Estimates for ideal, clean interfaces

| formula | functional | remark | ideal work of separation [J m⁻²] |
|---|---|---|---|
| film of Ag2GeS3(100) on GdVO4(100) | ML-r2SCAN+rVV10 | - | 0.34 |
| film of NiSi2(110) on YNiSb(110) | ML-r2SCAN+rVV10 | this method failed a lab check: work of separation | 2.18 |
| film of LiPd(10-10) on PdGa(100) | ML-r2SCAN+rVV10 | - | 2.86 |
| film of NiAs(10-11) on Zr5Te6(10-11) | ML-r2SCAN+rVV10 | - | 1.32 |
| film of Nd(0001) on Bi(0001) | ML-r2SCAN+rVV10 | - | 1.62 |
| Fd-3m C(111) on P63/mmc MoTe2(0001) | ML-r2SCAN+rVV10 | - | 1.03 |
| film of Nb2O5(100) on KTbS2(10-14) | ML-r2SCAN+rVV10 | - | 0.6 |
| film of Hf2N2S(0001) on AlN(0001)A | ML-r2SCAN+rVV10 | - | 3.48 |
| film of Cu2SnTe3(101) on La2GeI2(0001) | ML-r2SCAN+rVV10 | this method failed a lab check: work of separation | 0.25 |
| film of TiSi2(021) (Cmcm) on NbSe3(10-1) | ML-r2SCAN+rVV10 | - | 0.73 |
| film of YGa2(11-20) on Hf2Ge(211) | ML-r2SCAN+rVV10 | - | 2.81 |
| film of Lu(0001) on InSb(111)A | ML-r2SCAN+rVV10 | this method failed a lab check: work of separation | 2.17 |